Values estimated by a neural network.

Q: What does ML-DFT-r2SCAN give for LiYGeO4 (P21/c)?
A: The high-frequency dielectric constant is 3.25.

Q: What does ML-r2SCANh give for TiIn4GeO10 (Cmcm)?
A: The high-frequency dielectric constant is 4.18.

Task: estimate the ML-B3LYP result for GdAgTi2O6 (Pmn21).
Answer: high-frequency dielectric constant 5.65

Q: What does ML-r2SCAN+U and HSE06 give for Sr2AlWO6 (P63mc)?
A: The high-frequency dielectric constant is 4.42.